Estimates, from a fitted model

# ML-estimated elastic constant c33 [GPa]; ML-estimated incompressibility [GPa]; ML-estimated room-temperature thermal conductivity [W/(m K)]
BaBr0.02H0.98F = 62 40.8 2.14
BaCrOsO6 (P-31c, #163) = 100 78 3.00
K2Si3 = 49 24.9 2.16
Nd0.04Sm1.96SeO2 (P-3m1) = 180 108 5.6
V6Be2GeTe6O31 = 110 54 1.75
HfNi2B2N = 410 241 16.9
TmNi2Si2Al = 240 141 22.8
MgS2 = 120 68 4.64
Ti1.9Sn2.1 = 200 103 3.97
NaGaF4 = 90 51 3.68
AlS = 38 31.9 11.6
AlAsSe4 = 38 19.0 1.68
SrAs2 = 73 41.6 1.23
ScSbO4 = 420 201 28.2